amorphous Ga0.32Ge0.11Si0.23Te0.23S0.11 | ML-r²SCAN+D3 (remark: a learned potential made the glass) | ΔE_f: -0.20 eV atom⁻¹
a-Ga0.57Sr0.35Ti0.08Ox | ML-r2SCAN meta-GGA (remark: a learned potential made the glass) | ε(0): 12.2
K3SbTe3 (space group #198), F on the Te site | ML-r²SCAN+rVV10 with HSE06 band edges (remark: further charges may be stable) | transition level ε(-/0) measured from the VBM: 1.47 eV
cubic CdSe(110) with a LaMg2(111) overlayer | ML-r²SCAN+rVV10 with HSE06 band edges (remark: this method failed a lab check) | barrier height Φ_Bn: -0.30 eV
amorphous Co56Si27N10O7 at 2.318 g/cm³ | ML-r2SCAN meta-GGA (remark: a learned potential made the glass) | ε(0): 15.7
amorphous Si0.14As0.07Se0.58S0.21 | ML-HSE06 hybrid DFT (remark: a learned potential made the glass) | estimated energy gap excluding band tails: 2.59 eV
amorphous Hf0.58Si0.2Lu0.14Mg0.08O1.85 | ML-r²SCAN+rVV10 (remark: a learned potential made the glass) | mass per unit volume: 7.66 g/cm^3
amorphous Zn41In35Si19Hf5 oxide | ML-r²SCAN+rVV10 (remark: a learned potential made the glass) | energy of formation: -2.10 eV atom⁻¹
Co2Na7O6 (space group #40) | ML-r²SCAN+U | estimated E_gap: 1.59 eV
Si0.46875Ge0.4375Sn0.09375/Si0.03125Ge0.875Sn0.09375 heterojunction, (110) orientation, at the in-plane lattice constant of Sn | ML-HSE06 + SOC (remark: this method failed a lab check) | valence-band edge of Si0.46875Ge0.4375Sn0.09375 above that of Si0.03125Ge0.875Sn0.09375: -0.20 eV
amorphous Ag0.07Te0.49Se0.44 | ML-r²SCAN+rVV10 (remark: a learned potential made the glass) | mass per unit volume: 5.56 g/cm^3
Y8CSe4S3 (space group #166) | ML-r2SCAN meta-GGA | E_form: -2.01 eV atom⁻¹
Li6NaSbO6 (space group #166), O on the Li site | ML-r²SCAN with HSE06 band edges (remark: further charges may be stable) | transition level ε(0/+) measured from the VBM: 1.57 eV
NaCuS2 (space group Cmcm), (102) surface | ML-DFT (PBEsol) | ionisation energy: 4.87 eV
a-Zr23.7Bi8.7Hf2.4O65.2 | ML-r²SCAN with HSE06's shift (remark: a learned potential made the glass; this method failed a lab check) | estimated Tauc band gap: 4.06 eV
Rh(001) deposited on bixbyite-structured Sc2O3(110) | ML-r²SCAN+rVV10 (remark: this method failed a lab check) | work of separation W_sep: 1.67 J/m2
ZrAg contact on InGaP2(110) | ML-r2SCAN meta-GGA | specific interfacial energy: -1.06 J/m2
ZrRu contact on 6H-SiC(0001) | ML-r2SCAN meta-GGA | specific interfacial energy: 1.93 J/m2
SiTe4(112) surface (space group #123) | ML-r²SCAN+rVV10 | surface energy γ: 0.25 J/m2
amorphous Ga0.19Si0.08As0.1Se0.41S0.22 | ML-r²SCAN+D3 (remark: a learned potential made the glass) | estimated energy gap excluding band tails: 1.89 eV
Ra9Ge4O (space group #87) | ML-r²SCAN+rVV10 | E_form: -0.77 eV atom⁻¹
TaON (space group #14), Ga interstitial | an ML model of the study of a defect (r²SCAN, against HSE06's band edges) (remark: further charges may be stable) | defect formation energy at mid-gap under the most favorable growth conditions: 2.18 eV
TaTb3O7 (space group #20), K interstitial | an ML model of the study of a defect (r²SCAN, against HSE06's band edges, with one trapped carrier's self-interaction removed) (remark: further charges may be stable) | defect formation energy at mid-gap under the most favorable growth conditions: 2.20 eV
AlZr15O32 (space group Fmmm) | ML-DFT (PBEsol) | bulk modulus B_0: 204 GPa
Ba5As2O2 (space group #46) | ML-r²SCAN and r²SCAN+rVV10 | low-frequency dielectric constant: 21.0
PtCoO2 on AlSb(001) | ML-r2SCAN meta-GGA | specific interfacial energy: -4.25 J/m2
amorphous Te0.83Ba0.17O1.83 | ML-r2SCAN meta-GGA (remark: a learned potential made the glass) | ε(0): 20.5
SrIr2Si2 (space group P21/c), neutral Si vacancy, Si-rich | ML-r2SCAN meta-GGA | formation enthalpy: 3.74 eV
Cu(001) deposited on scheelite-structured HfGeO4(112) | ML-r²SCAN+rVV10 with HSE06 band edges | barrier height Φ_Bn: 2.85 eV
amorphous Ge0.54Sb0.21Te0.25 | ML-r²SCAN+D3 (remark: a learned potential made the glass) | ΔE_f: 0.04 eV atom⁻¹
Ru(0001) on B-ended Ta2B(001) (CuAl2 structure) | ML-r²SCAN+rVV10 (remark: this method failed a lab check) | work of separation W_sep: 5.46 J/m2
NbC contact on ZnSe(001) | ML-r2SCAN meta-GGA | specific interfacial energy: 0.56 J/m2